Estimates for ideal, clean interfaces

cubic InTe (100) deposited on tetragonal SrGa4 (103)
functional: estimated r²SCAN+rVV10
work of separation: 0.89 J/m²

tetragonal AlGaAs2 (100) [zincblende (110)] deposited on tetragonal AgAlTe2 (101)
functional: estimated r²SCAN+rVV10
work of separation: 0.71 J/m²

Im-3m W(110) on Pm-3m NiAl(111)
functional: estimated r²SCAN+rVV10
work of separation: 4.45 J/m²

hexagonal Pt2B (10-10) deposited on hexagonal NiAs (10-11)
functional: estimated r²SCAN+rVV10
work of separation: 2.48 J/m²

cubic YB6 (110) deposited on rhombohedral MoS2 (0001)
functional: estimated r²SCAN+rVV10
remark: this method failed a lab check: work of separation
work of separation: 1.07 J/m²

orthorhombic perovskite-structured LaGaO3 (100)–Ni (111) interface
functional: estimated r²SCAN+rVV10
remark: this method failed a lab check: a work of adhesion's change between two substrates
work of separation: 1.68 J/m²

I-42d CuGaSe2(110) on R-3m RbTmS2(0001)
functional: estimated r²SCAN+rVV10
work of separation: 0.23 J/m²

cubic Rh (110) deposited on cubic Ra (110)
functional: estimated r²SCAN+rVV10
work of separation: 2.7 J/m²

Pt(001) on Ta-ended TaN(10−12) (tungsten carbide structure)
functional: estimated r²SCAN+rVV10
remark: this method has passed no lab check, and failed one on pairs that react
work of separation: 5.9 J/m²

hexagonal Sc5Ge3 (10-10) deposited on hexagonal PtSn (10-10)
functional: estimated r²SCAN+rVV10
work of separation: 2.46 J/m²

tetragonal TaAs (103) deposited on cubic Pt (100)
functional: estimated r²SCAN+rVV10
work of separation: 3.56 J/m²

Pnnm CrB4(001) on Fm-3m Pd(111)
functional: estimated r²SCAN+rVV10
work of separation: 4.49 J/m²